# Machine-learning estimates for known or invented materials (not first-principles results)

## Cu3 Pd5 Pt3 Sr6 Zn21 (P-4m2, #115)
ML-PBEsol with spin–orbit coupling results
phonon-limited resistivity at 300 K: 28 μΩ cm

## Br6 K1 La1 Li2 (P-4, #81)
ML-HSE06 results
predicted band gap: 5.4 eV

## Al3Cu8Bi4BSe16 (P-1)
ML-r²SCAN results
electronic permittivity by r2SCAN: 11

## Sr3ZnRu2O9 (P21/c), at 300 K
ML-r²SCAN results
isotopically pure lattice thermal conductivity: 2.3 W/(m K)

## Fm-3m RbF(100) on Fm-3m Li3Sb(110)
ML-r²SCAN+rVV10 with HSE06 band edges results
valence offset (film less substrate): -6.0 eV

## Au3 Mg1 Sr3 (Cmcm, #63)
ML-r²SCAN results
predicted band gap: 0.0 eV

## Pm-3m CsCl(110) on C2/c PrNbO4(010), fit 3
ML-r²SCAN+rVV10 results
remark: this method failed a lab check
work of separation: 0.5 J/m²

## PtSnRb (F-43m), (111) surface
ML-RPBE results
adsorption energy of O by RPBE: 0.5 eV

## Cr1 Ni2 Se3 (P2_1/m, #11)
ML-HSE06 results
predicted band gap: 0.0 eV

## Nd2 O9 Ra2 Sn2 (C2/c, #15)
ML-DD-r²SCANH with spin-orbit coupling results
remark: 4f levels left out
predicted band gap: 5.4 eV

## B1 Ca2 Ir1 (R3m, #160)
ML-r²SCAN+rVV10 results
predicted band gap: 0.0 eV

## a-Si0.51Ti0.49O2
ML-r²SCAN with HSE06's shift results
remark: a learned potential made the glass; this method failed a lab check
predicted Tauc gap: 4.5 eV